C7H6O3S (space group No. 14) | ML-r²SCAN+rVV10 | effective mass of electrons 5 mₑ
Ca2Cd3P10 (space group No. 160) | ML-DFT-r2SCAN | effective mass of electrons 0.5 mₑ
Cs2RuH8 (space group No. 15) | ML-DFT-r2SCAN | effective mass of electrons 1.7 mₑ
Ge4H6N2OTe (space group P212121) | ML-r²SCAN+rVV10 | effective mass of electrons 0.6 mₑ
C7F19ClN2 (space group P21) | ML-r²SCAN+rVV10 | effective mass of electrons 7 mₑ
Na5AsP2O10 (space group No. 15) | ML-DFT-r2SCAN | effective mass of electrons 0.6 mₑ
C11H11IN4O (space group No. 20) | ML-DFT-r2SCAN | effective mass of electrons 6 mₑ
Rb2PbF2Cl4 (space group No. 128) | ML-r²SCAN+rVV10 | effective mass of electrons 0.7 mₑ
MgSr3Sn2 (space group No. 26) | ML-DFT-r2SCAN | effective mass of electrons 0.24 mₑ
Cu3(TaO4)2 (space group R3) | ML-DFT-r2SCAN | effective mass of electrons 9 mₑ
Cs2YH5 (space group No. 123) | ML-DFT-r2SCAN | effective mass of electrons 0.6 mₑ
Cs2SrZn2S4 (space group No. 64) | ML-r²SCAN+rVV10 | effective mass of electrons 0.3 mₑ